# Learned estimates of DFT results for materials that may not exist (not calculations)

Q: What does ML-r2SCAN+rVV10 shifted to the HSE06 gap give for Sr(VF6)2 (P-4m2)?
A: The energy at which direct absorption first reaches 10 per micrometre is 5.1 eV.

Q: What does ML-r2SCAN+U shifted to the HSE06 gap give for CaNiTi2O6 (P4_2/nmc)?
A: The energy at which direct absorption first reaches 10 per micrometre is 3.9 eV.

Task: estimate the ML-r2SCAN shifted to the HSE06 gap result for Li2CaGeSe2S2 (Cm).
Answer: energy at which direct absorption first reaches 10 per micrometre 4.0 eV

Q: What does ML-r2SCAN shifted to the HSE06 gap give for NaCd2F5 (Cmcm)?
A: The energy at which direct absorption first reaches 10 per micrometre is 6.9 eV.

Q: What does ML-r2SCAN+U shifted to the HSE06 gap give for KCeF4 (P2_1/c)?
A: The energy at which direct absorption first reaches 10 per micrometre is 8.7 eV.

Q: What does ML-r2SCAN shifted to the HSE06 gap give for CsCaLa13Cl34O4 (P2/m)?
A: The energy at which direct absorption first reaches 10 per micrometre is 6.2 eV.

Q: What does ML-r2SCAN+U shifted to the HSE06 gap give for CuMn3O7 (P-1)?
A: The energy at which direct absorption first reaches 10 per micrometre is 3.0 eV.

Task: estimate the ML-r2SCAN shifted to the HSE06 gap with spin–orbit coupling result for Ag2BiGaO4 (Pmn2_1).
Answer: energy at which direct absorption first reaches 10 per micrometre 3.2 eV

Q: What does ML-r2SCAN shifted to the HSE06 gap give for CsK3Sb2O5 (Cm)?
A: The energy at which direct absorption first reaches 10 per micrometre is 4.3 eV.

Q: What does ML-r2SCAN+rVV10 shifted to the HSE06 gap give for CsSrCuBr4 (Cmcm)?
A: The energy at which direct absorption first reaches 10 per micrometre is 5.3 eV.

Q: What does ML-r2SCAN shifted to the HSE06 gap give for BaLaBS4 (P-1)?
A: The energy at which direct absorption first reaches 10 per micrometre is 4.1 eV.

Task: estimate the ML-r2SCAN+rVV10 shifted to the HSE06 gap result for SrCa7Sn4Se16 (P2_1/c).
Answer: energy at which direct absorption first reaches 10 per micrometre 3.0 eV

Q: What does ML-r2SCAN+rVV10 shifted to the HSE06 gap give for C14H10O4Al2 (P-1)?
A: The energy at which direct absorption first reaches 10 per micrometre is 4.8 eV.

Q: What does ML-r2SCAN shifted to the HSE06 gap give for RaAlBO4 (Cm)?
A: The energy at which direct absorption first reaches 10 per micrometre is 7.6 eV.

Q: What does ML-r2SCAN shifted to the HSE06 gap give for Gd2GeO4Se (Pbcm)?
A: The energy at which direct absorption first reaches 10 per micrometre is 3.7 eV.

Q: What does ML-r2SCAN shifted to the HSE06 gap with spin–orbit coupling give for Rb3AcNd2Ge3S11 (C2/m)?
A: The energy at which direct absorption first reaches 10 per micrometre is 3.7 eV.

Task: estimate the ML-r2SCAN+U shifted to the HSE06 gap result for Sr2YCoO6 (I4/mmm).
Answer: energy at which direct absorption first reaches 10 per micrometre 2.2 eV

Task: estimate the ML-r2SCAN+rVV10 shifted to the HSE06 gap result for Sr2ZnHfS5 (Cmc2_1).
Answer: energy at which direct absorption first reaches 10 per micrometre 3.5 eV

Q: What does ML-r2SCAN+rVV10 shifted to the HSE06 gap give for NaSbO2(OH)2 (P21/c)?
A: The energy at which direct absorption first reaches 10 per micrometre is 5.7 eV.

Task: estimate the ML-r2SCAN shifted to the HSE06 gap result for MgYO2Cl (C2/m).
Answer: energy at which direct absorption first reaches 10 per micrometre 6.9 eV

Task: estimate the ML-r2SCAN shifted to the HSE06 gap result for Y3NiInSe7 (P6_3).
Answer: energy at which direct absorption first reaches 10 per micrometre 2.7 eV

Q: What does ML-r2SCAN+rVV10 shifted to the HSE06 gap give for C15H8BrAg2FO (Pc)?
A: The energy at which direct absorption first reaches 10 per micrometre is 3.4 eV.

Q: What does ML-r2SCAN+rVV10 shifted to the HSE06 gap give for ThTe2Br2 (C2/m)?
A: The energy at which direct absorption first reaches 10 per micrometre is 2.2 eV.

Q: What does ML-r2SCAN shifted to the HSE06 gap give for CaBiON (Pmc2_1)?
A: The energy at which direct absorption first reaches 10 per micrometre is 2.2 eV.

Q: What does ML-r2SCAN shifted to the HSE06 gap give for Li2SiCuF8 (Cmmm)?
A: The energy at which direct absorption first reaches 10 per micrometre is 7.2 eV.

Q: What does ML-r2SCAN shifted to the HSE06 gap with spin–orbit coupling give for Tl2AcBiSe4 (P2/m)?
A: The energy at which direct absorption first reaches 10 per micrometre is 1.7 eV.

Q: What does ML-r2SCAN+rVV10 shifted to the HSE06 gap give for HgZn2Te3 (Cc)?
A: The energy at which direct absorption first reaches 10 per micrometre is 2.6 eV.

Q: What does ML-r2SCAN shifted to the HSE06 gap with spin–orbit coupling give for YCdI4 (Pba2)?
A: The energy at which direct absorption first reaches 10 per micrometre is 2.0 eV.

Q: What does ML-r2SCAN+rVV10 shifted to the HSE06 gap give for C2H8Br6PdNZr (P2_1/c)?
A: The energy at which direct absorption first reaches 10 per micrometre is 2.9 eV.

Q: What does ML-r2SCAN+U shifted to the HSE06 gap give for BeSn2TiSi2O9 (C2)?
A: The energy at which direct absorption first reaches 10 per micrometre is 3.4 eV.

Q: What does ML-r2SCAN+rVV10 shifted to the HSE06 gap give for GaYSe3 (Pmmn)?
A: The energy at which direct absorption first reaches 10 per micrometre is 3.1 eV.

Q: What does ML-r2SCAN+U shifted to the HSE06 gap give for BaBiFeTiO6 (Fddd)?
A: The energy at which direct absorption first reaches 10 per micrometre is 4.0 eV.